{"formula": "FeCu3Sn2As6F47", "sg": "P21/c", "xc": "ML-HSE06", "estimated band gap [eV]": 4.02}
{"formula": "C5H6CuNSe3", "sg": "P21", "xc": "ML-HSE06", "estimated band gap [eV]": 1.86}
{"formula": "Y9Hf2GaSi11Ru11", "sg": "I-4m2", "xc": "ML-HSE06", "estimated band gap [eV]": 0.00}
{"formula": "Zr12Sn3MoO32 (zirconium tin molybdenum oxide)", "sg": "I-43m", "xc": "ML-HSE06", "estimated band gap [eV]": 3.33}